formula & space group & theory & enthalpy of formation [eV/atom] \\
\hline
intermetallic Rh$_{2}$ZrMg & Pnma & ML-r2SCAN & -0.72 \\
CoAm$_{2}$(SO$_{4}$)$_{2}$(TeO$_{3}$)$_{2}$ & P$\bar{1}$ & ML-r2SCAN+U & -1.98 \\
Ac2InTe & Fm-3m & ML-r2SCAN & -1.04 \\
GeIr2O5 & P1 & ML-r2SCAN & -1.04 \\
copper magnesium titanium oxide (Cu$_{2}$MgTiO$_{4}$) & P2/m & ML-r2SCAN & -2.19 \\
Li$_{3}$Ga$_{3}$Ge$_{4}$RuO$_{16}$ & C2/c & ML-r2SCAN & -1.89 \\
intermetallic SrLaMg$_{2}$Ru & P4/mmm & ML-r2SCAN & -0.10 \\
copper arsenide (CuAs$_{10}$) & P$\bar{1}$ & ML-r2SCAN+rVV10 & 0.03 \\